{"formula": "Zn4HgSe3S8", "sg": "I-42d, tetragonal", "xc": "ML-GW (G0W0@r²SCAN)", "predicted band gap [eV]": 2.6}
{"formula": "cesium potassium rhenium nitride Cs3KRe2N6", "sg": "Cm, monoclinic", "xc": "ML-hybrid DFT (HSE06)", "predicted band gap [eV]": 2.7}